Learned estimates of DFT results for known or invented materials (not first-principles results):

We ran ML-r2SCAN+rVV10 with HSE06 band edges on a hexagonal beryllium(10-10)/rhombohedral gallium borate (10-14) Schottky contact (remark: this method failed a lab check) and found that its φ_Bn is 1.39 eV.
We ran ML-r2SCAN+rVV10 with HSE06 band edges on an orthorhombic ditungsten carbide (010)/orthorhombic Ba5Sb4(001) Schottky contact (remark: this method failed a lab check) and found that its φ_Bn is 0.27 eV.